These calculated values have been blurred a little, so none is exact

compound  symmetry  system  method  remark  E(+6/+3) - E_VBM [eV]
HZO  Pc, monoclinic  complex formed by substitutional Sr on the Hf site and substitutional N on the O site, atomically ordered alloy  approximate DFT-HSE06  the host may rearrange around N_O–Sr_Hf(+6); N_O–Sr_Hf(+6) may not be converged; the host may rearrange around N_O–Sr_Hf(+3)  0.73